Zr$_{2}$Si$_{4}$B$_{3}$Pb$_{6}$Cl$_{3}$O$_{21}$ (P321), missing chlorine atom by ML-r2SCAN with HSE06 band edges (remark: further charges may be stable) → transition level ε(0/-) measured from the VBM 4.13 eV